Estimates only: a machine-learned model predicted what each named method would give, and no value below is a calculation or measurement. Some random noise has been added.

Entry for the Mo_i defect placed at the amorphous Lu0.8Ti0.2O1.6-on-Si(001) interface (remark: an idealized interface; a learned potential made the glass): estimated r2SCAN interfacial segregation energy (energy at the preferred interface site, taking the semiconductor interior as zero) = about -0.1 eV.
For a single Sn atom replacing Si where Ti2AlN meets Si(001) (remark: an idealized interface), we find the estimated r2SCAN segregation energy to be about -0.47 eV.
For an overlayer of Ag(001) on Ti-ended 211 MAX-type Ti2SC(0001) with 6.9e14 atoms/cm² of B at the buried interface (remark: not checked against measurements), we find the estimated r2SCAN interfacial work of separation to be 2.3 J/m².
Going by estimated r2SCAN, the work of separation for 4H-type SiC(11-20) covered first with an amount of Cl equivalent to 0.58 ML and then with In(101) (remark: not checked against measurements) should be about 1.1 J/m².
The short answer is that the estimated r2SCAN relaxed interfacial work of separation for rhombohedral MoB2-type MoB2(01-12) covered first with F at a coverage of 1/2 ML and then with Tl(0001) (remark: not checked against measurements) is 0.7 J/m².
The segregation energy (final minus initial energy as the dopant leaves the semiconductor interior for the best interface site) obtained with estimated r2SCAN for interstitial Cl at the plane of contact between Sb and Si(110) (remark: an idealized interface) is -4.1 eV.
The estimated r2SCAN energy of segregation (dopant at the optimal interface site minus dopant in the semiconductor) for an interstitial Cr atom placed at the amorphous Y0.8Sr0.2O1.4-on-Si(001) interface (remark: an idealized interface; a learned potential made the glass) is about 0.34 eV.
In estimated HSE06, the pair binding energy (neutral charge states, negative if unbound) associated with substitutional Br on the Sb site adjacent to an empty Sb lattice site in GaSb is 2.3 eV.
Applied to Au(111) bonded to AlF3(11-20) (rhombohedral trifluoride structure) with a sheet density of 9.4e14 Si atoms per cm² in between (remark: not checked against measurements), estimated r2SCAN gives the relaxed work of separation (cost per unit area of detaching the film, with the impurity on the more favourable face) as 0.26 J/m2.
Property: pairing energy (isolated neutral defects minus neutral pair, positive if bound); system: Br occupying one F site immediately neighbouring a single Mn interstitial in fluorite CaF2; estimated HSE06 value: 0.00 eV.
